Neural-network predictions for materials that may not exist (not first-principles results):

Formula  Space group  Case  Theory  Remark  Result
BaLa2Sc2O7  P42/mnm  Sr on Ba's site, in the growth that favours it most  ML-r2SCAN with HSE06 band edges  further charges may be stable  formation energy (EF = Eg/2) 0.10 eV
Tl8NpS6  R-3  at a temperature of 300 K  ML-r2SCAN+rVV10  -  κ_lat without phonon-isotope scattering 0.51 W m⁻¹ K⁻¹
VSb4O12  P1  -  ML-r2SCAN+U  -  electron band mass 4.6 m_e
TiC/F-terminated diamond(110)  -  -  ML-r2SCAN with HSE06 band edges  this method failed a lab check  n-type SBH 1.81 eV
Sr16Al24O48Se3Br  F-43m  (331)-oriented surface  ML-r²SCAN  -  electron work function 3.51 eV
amorphous C55H45 at 1.953 g/cm³  -  -  ML-r2SCAN+rVV10  a learned potential made the glass  Young modulus 158 GPa
BaAl3In2SbO11  Cm  -  ML-r2SCAN and HSE06  -  ε_inf 3.28
Zn3Be2O5  C2  (001)-oriented surface  ML-r²SCAN  -  ionization potential (IP) 6.22 eV
BiAl3O6  Pm  -  ML-r2SCAN+rVV10  -  modulus of rigidity 78 GPa
ZnMnCrS4  Imma  -  ML-r²SCAN  -  modulus of rigidity 34.5 GPa
non-crystalline SiCaMgOxNy (Si:Ca:Mg = 50:34:16, O:N = 84:16)  -  -  ML-r2SCAN+rVV10  a learned potential made the glass  formation energy -2.83 eV/atom
Be6SiBIr4  P6_3/mmc  -  ML-r²SCAN  -  electron-phonon resistivity at 300 K 23.0 micro-ohm cm